These calculated values have been blurred a little, so none is exact

[approximate HSE06] 4H-SiC (space group P63mc), P-on-Si substitution as a nearest neighbour of P at a site normally held by Si: (+1/0) level measured from the valence band maximum = 2.53 eV
[approximate HSE06] monoclinic HfO2, nearest-neighbor pair of magnesium at a hafnium site and a calcium atom occupying a hafnium site (remark: the host may rearrange around Ca_Hf–Mg_Hf(-2); Ca_Hf–Mg_Hf(-4) may not be converged): distance of the -2/-4 level below the conduction band = 3.92 eV